These calculated values have been blurred a little, so none is exact

crystal	symmetry	system	functional	result
zircon, ZrSiO4	-	one N atom in place of a host O atom as a nearest neighbour of the P-on-Si substitution	approximate HSE06	ε(+1/0) − E_V 2.02 eV
BN	F-43m	interstitial Be atoms in the +2 charge state, zinc-blende	approximate HSE06	kinetic barrier to long-range diffusion (in all three dimensions) 2.1 eV